Properties predicted by machine learning for possibly hypothetical materials (not simulated directly)

CdF₂ (110) on a cubic LaAlO₃ (110) substrate; ML-r²SCAN+rVV10 with HSE06 band edges; valence band lineup (film measured from the substrate): -3.08 eV
monoclinic FeTcZr₂ (P2₁/c); ML-r²SCAN; modulus of rigidity (G): 46.5 GPa